| compound | symmetry | method | directionally averaged lattice thermal conductivity κl at 300 K for a monoisotopic composition (Peierls–Boltzmann equation, r2SCAN) [W/(m·K)] |
|---|---|---|---|
| Mg15ZnC8 | F-43m | ML-r2SCAN+rVV10 | 7.1 |